Machine-learning estimates for possibly hypothetical materials (not first-principles results):

At the ML-DFT (r2SCAN) level, tetragonal Tm$_{6}$Ta$_{6}$Nb$_{3}$Os$_{2}$RhAu (No. 127) shows a bulk modulus of 134 GPa.

At the ML-r²SCAN+rVV10 level, Ag(001) on Al-ended LiAlO2(101) (γ-LiAlO2 structure) (remark: this method failed a lab check) shows a work of separation of 0.97 J/m².

According to ML-DFT (r2SCAN), the (101) facet of orthorhombic yttrium zirconium sulfide Y$_{2}$ZrS$_{5}$ (No. 62) has a surface energy of 0.78 J/m2.

According to ML-r²SCAN and r²SCAN+rVV10, orthorhombic zinc indium sulfide ZnIn$_{2}$S$_{4}$ (No. 18) has a static permittivity of 10.1.

According to ML-DFT (r2SCAN), tetragonal chromium niobium oxide CrNb$_{12}$O$_{10}$ (No. 123) has an energy of formation of -1.87 eV/atom.

At the ML-RPBE level, the (0001) surface of RbV4S8 (R3m) shows an adsorption energy of COOH by RPBE of 0.01 eV.

At the ML-DFT (r2SCAN) level, hexagonal lithium thulium silicide LiTmSi (No. 186) shows a shear modulus of 56 GPa.

At the ML-r²SCAN with HSE06 band edges level, the Se vacancy ($\mathrm{V_{Se}}$) in monoclinic Ba$_{6}$Be$_{3}$Ge$_{2}$Rh$_{6}$Se$_{22}$ (No. 15) (under the most favorable growth conditions for the defect) (remark: further charges may be stable) shows a formation energy with Fermi level in mid gap of 1.29 eV.

At the ML-DFT (r2SCAN) level, the a-SiO$_{2}$–Nb$_{3}$Ba interface (remark: a learned potential made the glass; this method failed a lab check) shows an effective work function of 2.89 eV.

According to ML-DFT (r2SCAN), the a-SiO$_{2}$/a-HfO$_{2}$ interface with Ce–W oxide interlayer (cation ratio 50:50) (remark: a learned potential made the glass; this method failed a lab check; the HfO2 is largely crystalline) has a threshold shift of -0.474 V.

According to ML-DFT (r2SCAN), tetragonal Cd$_{2}$SnSiP$_{4}$ (No. 82) has an electronic permittivity of 9.9.

According to ML-r²SCAN+rVV10 with HSE06 band edges, the rhombohedral RbTmS$_{2}$(10-11)/cubic MgS(100) interface, fit 2 (remark: 4f levels left out) has a valence offset (film less substrate) of -0.04 eV.

According to ML-DFT (r2SCAN), tetragonal Ca$_{3}$Zn$_{6}$In$_{3}$Fe$_{3}$Pd$_{4}$Pt$_{12}$ (No. 119) has an energy of formation of -0.61 eV/atom.

According to ML-DFT (r2SCAN), the (010) surface of LaMn2Ni (Cmcm) has a work function of 2.52 eV.

According to ML-HSEsol, monoclinic lanthanum indium nitride La$_{2}$InN$_{3}$ (No. 15) has an energy of formation of -0.97 eV/atom.

At the ML-DFT (r2SCAN) level, SrLaAlHfO6 (R3) shows a bulk modulus of 177 GPa.

At the ML-DFT (r2SCAN) level, Ba2MgAu3As4 (P-4m2) shows a bulk modulus of 69 GPa.

According to ML-r²SCAN+D3, amorphous Ge22Te44Ga34 (remark: a learned potential made the glass) has a formation energy of -0.20 eV/atom.

According to ML-DFT (r2SCAN), orthorhombic barium copper oxide Ba$_{2}$Cu$_{3}$O$_{5}$ (No. 65) has a mean electron mass of 1.90 m_e.

At the ML-r²SCAN with HSE06's shift level, amorphous Mg$_{22}$Sb$_{8}$Te$_{43}$Se$_{27}$ (remark: a learned potential made the glass; this method failed a lab check) shows an estimated Tauc gap of 1.09 eV.

According to ML-DFT (r2SCAN), the (111) facet of orthorhombic rubidium tungsten hydride Rb$_{3}$WH$_{7}$ (No. 42) (from the bulk band edges) has an ionization energy of 2.93 eV.

According to ML-r²SCAN+U, orthorhombic tin molybdenum tungsten oxide SnMoW$_{3}$O$_{15}$ (No. 67) has a bulk modulus of 127 GPa.

According to ML-r²SCAN+rVV10, Fm-3m Pt(100) on Fddd BaAu2P4(001) (remark: this method failed a lab check) has a work of separation of 3.40 J/m².

At the ML-HSE06+SOC level, the In$_{0.5625}$Ga$_{0.4375}$As$_{0.0625}$Sb$_{0.9375}$/AlAs$_{1-x}$Sb$_{x}$ (x = 0.3125) heterojunction, coherently strained to (001)-oriented InP (remark: this method failed a lab check) shows a hole barrier from the first layer into the second of 1.15 eV.

At the ML-DFT (r2SCAN) level, the (100) facet of orthorhombic intermetallic TaZnPt$_{2}$ (No. 51) shows a work function of 4.86 eV.

According to ML-r²SCAN with HSE06 band edges, HfRu on a Si(001) substrate (remark: this method failed a lab check) has an electron barrier of 0.36 eV.

At the ML-hybrid DFT (HSE06) level, the (131) facet of orthorhombic silver tantalum molybdenum sulfide AgTaMoS$_{4}$ (No. 63) (from the bulk band edges) shows an ionization energy of 5.38 eV.

At the ML-DFT (r2SCAN) level, the (10-10) facet of hexagonal terbium zinc arsenide TbZnAs (No. 194) shows a work function of 3.82 eV.

According to ML-hybrid DFT (HSE06), tetragonal thallium manganese bromide Tl$_{3}$MnBr$_{5}$ (No. 140) has an electronic permittivity of 4.42.

At the ML-RPBE level, the (10-11) surface of Ni2As (P-62m) shows an adsorption energy of H by RPBE of -0.30 eV.

According to ML-hybrid DFT (HSE06), C17H20GaNO (P-1) has an estimated band gap of 3.78 eV.

According to ML-DFT (r2SCAN), trigonal lanthanum yttrium boride LaYB (No. 156) (remark: without LO-TO splitting) has a top optical phonon of 490 cm-1.